Estimated by a model fitted to DFT

| Crystal | Theory | Remark | Work of separation [J/m²] |
|---|---|---|---|
| InSb(110) with a Be(101̄0) overlayer | estimated r²SCAN+rVV10 | this method failed a lab check: work of separation | 1.2 |
| Ni₃B(010) with a Ni₃Ge(111) overlayer | estimated r²SCAN+rVV10 | - | 4.5 |